Estimated by a model fitted to DFT

A pair made of an O substitutional on C and a Sn substitutional on C (O_{C}–Sn_{C}) in 3C-silicon carbide was studied in estimated hybrid DFT (HSE06), where its pairing energy (isolated defects minus complex) for neutral defects equals 1.32 eV. Within ML-estimated hybrid DFT (HSE06), P on Hf's site next to Si on O's site in monoclinic HfO2 (P21/c) is found to have a pairing energy (isolated defects minus complex) for Fermi level at the host's own trapped hole's level of 0.61 eV. A pair made of a Mg substitutional on Al and a Sn substitutional on Al (Mg_{Al}–Sn_{Al}) in α-alumina (R-3c) was studied in ML-hybrid DFT (HSE06), where its pairing energy (isolated defects minus complex) for Fermi energy at the conduction band edge equals -0.31 eV. Within ML-hybrid DFT (HSE06), a pair made of a Be substitutional on Ga and a Na substitutional on Ga (Be_{Ga}–Na_{Ga}) in wurtzite gallium nitride (P6_3mc) is found to have a pairing energy (isolated defects minus complex) for Fermi energy at mid-gap of -0.38 eV.